# Predictions of a model fitted to DFT (not simulated directly)

When Cu3Au(111) in contact with Sn-terminated 211 MAX-type Zr2SnC(0001) is calculated with ML-r²SCAN+rVV10 (remark: this method failed a lab check), the W_sep is 2.45 J/m2. When Y(0001) in contact with Zr-terminated orthorhombic perovskite-type CaZrO3(010) is calculated with ML-r²SCAN+rVV10 (remark: this method failed a lab check), the W_sep is 2.06 J/m2. When Ni(111) in contact with ilmenite-type MgTiO3(10−14) is calculated with ML-r²SCAN+rVV10 (remark: this method failed a lab check), the W_sep is 1.25 J/m2. We ran ML-r²SCAN+rVV10 on Sn(100) in contact with CoO-terminated delafossite-type PtCoO2(01−11) (remark: this method failed a lab check) and found that its W_sep is 1.86 J/m2. When Ir(001) in contact with berlinite-type AlPO4(10−12) is calculated with ML-r²SCAN+rVV10 (remark: this method failed a lab check), the W_sep is 0.91 J/m2. We ran ML-r²SCAN+rVV10 on Rh(001) in contact with anti-CdI2-type Ta2C(01−11) (remark: this method failed a lab check) and found that its W_sep is 5.19 J/m2. When Co(0001) in contact with MnP-type NiSi(111) is calculated with ML-r²SCAN+rVV10 (remark: this method failed a lab check), the W_sep is 3.75 J/m2. We ran ML-r²SCAN+rVV10 on Ag(001) in contact with ilmenite-type ZnTiO3(0001) (remark: this method failed a lab check) and found that its W_sep is 0.98 J/m2.